Estimates from a network trained on simulations for possibly hypothetical materials.

We ran ML-DFT-r2SCAN on O32RuTi15 in Fmmm and found that its bulk modulus is 236 GPa. We ran ML-r2SCAN+rVV10 on a Ru(10-10) contact to ML InSe and found that its unrelaxed interfacial cleavage energy is 3.72 J m⁻². When GeSr5Te3 in Cmcm is calculated with ML-r2SCAN+rVV10, the static dielectric constant is 16.9. We ran ML-r2SCAN+rVV10 on Ge0.05As0.14Se0.81 glass (remark: a learned potential made the glass) and found that its density (d) is 4.27 g/cc.